Output of a DFT surrogate for real and hypothetical materials (not first-principles results):

When monoclinic Cd₂VO₃(PO₄) in No. 8 (calculated at 300 K) is calculated with ML-r²SCAN, the lattice thermal conductivity without isotope scattering is 1.50 W/m-K.
We ran ML-r²SCAN on InP3C9 in Cc (at 300 K) and found that its lattice thermal conductivity without isotope scattering is 10.8 W/m-K.
We ran ML-r²SCAN+rVV10 on tetragonal In₂SiTe in No. 122 and found that its average LTC at 300 K excluding isotope scattering, from r2SCAN Boltzmann transport calculations is 6.3 W/m-K.
We ran ML-r²SCAN+rVV10 on cubic Ca₄P₂Se in No. 227 (calculated at 300 K) and found that its lattice thermal conductivity without isotope scattering is 5.2 W/m-K.
We ran ML-r²SCAN on triclinic Cs₄Ga₂S₅ (cesium gallium sulfide) in No. 2 and found that its average LTC at 300 K excluding isotope scattering, from r2SCAN Boltzmann transport calculations is 0.38 W/m-K.
We ran ML-r²SCAN on rhombohedral MgSiO₃ in No. 155 (calculated at 300 K) and found that its lattice thermal conductivity without isotope scattering is 21.3 W/m-K.
We ran ML-r²SCAN on orthorhombic Cs₂Y₂ZrSe₆ (cesium yttrium zirconium selenide) in No. 44 and found that its average LTC at 300 K excluding isotope scattering, from r2SCAN Boltzmann transport calculations is 1.22 W/m-K.
We ran ML-r²SCAN+D4 on triclinic Cd₂Ti₃O₈ (cadmium titanium oxide) in No. 2 (temperature: 300) and found that its average LTC at 300 K excluding isotope scattering, from r2SCAN Boltzmann transport calculations is 3.3 W/m-K.
When trigonal BaCo₂P₂ (barium cobalt phosphide) in No. 154 (calculated at 300 K) is calculated with ML-r²SCAN+rVV10, the lattice thermal conductivity without isotope scattering is 7.1 W/m-K.
When KMgSb in P4/nmm (at 300 K) is calculated with ML-r²SCAN+rVV10, the lattice thermal conductivity without isotope scattering is 4.1 W/m-K.
We ran ML-r²SCAN+rVV10 on Sn3Ge4Si in I-42m (temperature: 300) and found that its average LTC at 300 K excluding isotope scattering, from r2SCAN Boltzmann transport calculations is 27.5 W/m-K.
We ran ML-r²SCAN on triclinic BaDy₂Al₄Ir₂O₁₄ in No. 2 (calculated at 300 K) and found that its lattice thermal conductivity without isotope scattering is 4.8 W/m-K.
When triclinic Ca₂SiGeAs₂P₃H in No. 2 is calculated with ML-r²SCAN, the average LTC at 300 K excluding isotope scattering, from r2SCAN Boltzmann transport calculations is 3.01 W/m-K.
When monoclinic Sr₅GeTe₆ in No. 12 (calculated at 300 K) is calculated with ML-r²SCAN+rVV10, the lattice thermal conductivity without isotope scattering is 1.56 W/m-K.
When monoclinic MnBi₂₈Mo₂O₄₈ (manganese bismuth molybdenum oxide) in No. 9 (calculated at 300 K) is calculated with ML-r²SCAN+U, the lattice thermal conductivity without isotope scattering is 1.03 W/m-K.
When monoclinic Cu₂CdGeTeS₃ in No. 8 (calculated at 300 K) is calculated with ML-r²SCAN, the lattice thermal conductivity without isotope scattering is 3.7 W/m-K.
We ran ML-r²SCAN+U on monoclinic Ca₂MnSeO₆ in No. 14 (calculated at 300 K) and found that its lattice thermal conductivity without isotope scattering is 5.0 W/m-K.
When hexagonal Dy₃CoAlS₇ (dysprosium cobalt aluminum sulfide) in No. 173 (calculated at 300 K) is calculated with ML-r²SCAN, the lattice thermal conductivity without isotope scattering is 1.32 W/m-K.
When Ba6In6IrO18 in I4/m is calculated with ML-r²SCAN, the average LTC at 300 K excluding isotope scattering, from r2SCAN Boltzmann transport calculations is 2.19 W/m-K.
When tetragonal MgCa₄S₅ (magnesium calcium sulfide) in No. 82 is calculated with ML-r²SCAN, the average LTC at 300 K excluding isotope scattering, from r2SCAN Boltzmann transport calculations is 7.6 W/m-K.
We ran ML-r²SCAN+D4 on Mg6Zn2SnGe3S16 in Cmmm and found that its average LTC at 300 K excluding isotope scattering, from r2SCAN Boltzmann transport calculations is 4.4 W/m-K.
We ran ML-r²SCAN+U on rhombohedral MgMnSn₂O₆ (magnesium manganese tin oxide) in No. 146 (calculated at 300 K) and found that its lattice thermal conductivity without isotope scattering is 10.1 W/m-K.
We ran ML-r²SCAN on cubic Na₄Ga₃Ge₃O₁₂Br in No. 218 (calculated at 300 K) and found that its lattice thermal conductivity without isotope scattering is 3.4 W/m-K.
When monoclinic ScNi₇Sb₃Se₁₃ in No. 14 (temperature: 300) is calculated with ML-r²SCAN+rVV10, the average LTC at 300 K excluding isotope scattering, from r2SCAN Boltzmann transport calculations is 1.56 W/m-K.